Estimated by a model fitted to DFT

At the estimated HSE06 level, the F_O-Sc_Ga complex in β-Ga2O3 shows a binding energy (positive if they attract) (Fermi level at the conduction band's bottom) of 0.08 eV.
At the estimated HSE06 level, the 1NN complex of a single P atom replacing Te with one As atom in place of a host Cd atom in zinc-blende CdTe shows a binding energy (positive if they attract) (Fermi level at the valence band's top) of 0.53 eV.
According to surrogate HSE06, the Re-on-Si substitution as a nearest neighbour of one Cu atom in an interstitial position in α-quartz SiO2 has a binding energy of the complex formed via Re_Si(0) + Cu_i(+1) → Re_Si–Cu_i(+1) of 0.72 eV.
At the surrogate HSE06 level, the nearest-neighbour configuration of As substituting for Sn and the Ba-on-Sn substitution in litharge-type SnO shows a binding energy (Fermi level at the valence band's top) of 0.34 eV.
According to ML-predicted HSE06, a Si_Hf substitution next to a Cl interstitial in HfSiO4 (space group I41/amd) has a binding energy (positive if they attract) (Fermi level at the conduction band's bottom) of 0.29 eV.
At the estimated HSE06 level, a complex of a single Re atom replacing Hf and the Sc_Hf substitutional defect at nearest-neighbour separation in monoclinic HfO2 (space group P21/c) shows a binding energy associated with Re_Hf(-1) + Sc_Hf(-1) → Re_Hf–Sc_Hf(-2) of -0.13 eV.
At the surrogate HSE06 level, Ge on the Zr site paired with In in place of one Zr atom in monoclinic ZrO2 shows a binding energy in the neutral charge state of 0.47 eV.
According to ML-HSE06, Se on C's site next to interstitial Cu in 3C-SiC has a stabilization energy of the pair in Se_C(+2) + Cu_i(+1) → Se_C–Cu_i(+3) of -0.85 eV.
According to ML-estimated HSE06, F replacing a P atom next to a Si atom occupying a Ga site in cubic GaP has a Fermi-level-dependent binding energy at the conduction band's bottom of 1.59 eV.
According to surrogate HSE06, the F_O-Cr_i pair in wurtzite ZnO has a binding energy (positive if they attract) (F_O(+1) + Cr_i(0) → F_O–Cr_i(+1)) of 0.1 eV.
According to estimated HSE06, substitutional As on the B site and an interstitial Li atom side by side in c-BAs has a binding energy (positive if they attract) (As_B(0) + Li_i(+1) + 2 e⁻ → As_B–Li_i(-1)) of 0.63 eV.
At the ML-estimated HSE06 level, the Hf_Ga-V_Ga pair in hexagonal GaN shows a binding energy of the pair in charge state -1 of 1.49 eV.
According to ML-HSE06, the 1NN complex of the As_N substitutional defect with the Sc-on-B substitution in bulk hexagonal BN has a complex binding energy, As_N(+1) + Sc_B(+1) → As_N–Sc_B(+2) of 1.8 eV.
At the estimated HSE06 level, a nearest-neighbor pair of substitutional Ti on the Si sublattice and Ni replacing a Si atom in sinoite (Si2N2O) shows a complex binding energy with E_F at the conduction band's bottom of -1.69 eV.
According to ML-HSE06, the Cl_N-La_Al complex in wurtzite AlN (space group P63mc) has a binding energy (positive if they attract) (Cl_N(0) + La_Al(0) → Cl_N–La_Al(0)) of 0.6 eV.
At the ML-estimated HSE06 level, the Cl_O substitutional defect and F occupying one O site on neighbouring sites in hexagonal La2O3 (space group P-3m1) shows a charge-conserving binding energy for Cl_O(0) + F_O(-1) → Cl_O–F_O(-1) of 0.35 eV.
At the ML-HSE06 level, the W-on-Hf substitution and one Be atom in an interstitial position side by side in HfZrO4 (space group Pc) (an ordered alloy) shows a fixed-charge binding energy for W_Hf(0) + Be_i(0) → W_Hf–Be_i(0) of 0.72 eV.
According to ML-estimated HSE06, the Hf_Ti-Mg_Ti complex in tetragonal SrTiO3 (space group I4/mcm) has a binding energy associated with Hf_Ti(0) + Mg_Ti(-2) → Hf_Ti–Mg_Ti(-2) of -0.11 eV.
At the ML-predicted HSE06 level, the Cu-on-Ga substitution with Ta occupying one Ga site as its nearest neighbour in zinc-blende GaAs shows a binding energy of the complex formed via Cu_Ga(-2) + Ta_Ga(+2) → Cu_Ga–Ta_Ga(0) of 1.13 eV.
At the ML-HSE06 level, Ca in place of one W atom paired with Ca replacing a W atom in bulk 2H-WS2 shows a binding energy (positive if they attract) (Ca_W(-1) + Ca_W(0) → Ca_W–Ca_W(-1)) of 1.5 eV.
At the ML-predicted HSE06 level, the Mn_Si-Ti_Si pair in β-Si3N4 (space group P63/m) shows a binding energy evaluated at the valence band's top of 0.16 eV.
At the ML-predicted HSE06 level, substitutional As on the Sb site and one Te atom in place of a host Sb atom on neighbouring sites in zinc-blende GaSb shows a binding energy (positive if they attract) (As_Sb(0) + Te_Sb(+1) → As_Sb–Te_Sb(+1)) of 0.04 eV.
According to surrogate HSE06, substitutional Nb on the Al sublattice next to an O interstitial in alpha-Al2O3 (space group R-3c) has an energy lowering upon pairing, Nb_Al(-1) + O_i(-2) → Nb_Al–O_i(-3) of 0.28 eV.
According to ML-HSE06, substitutional Ta on the Zn site directly beside Ti on the Ga sublattice in crystalline InGaZnO4, with Ga and Zn ordered in rows has a pair binding energy (Ta_Zn(+3) + Ti_Ga(+1) → Ta_Zn–Ti_Ga(+4)) of -0.72 eV.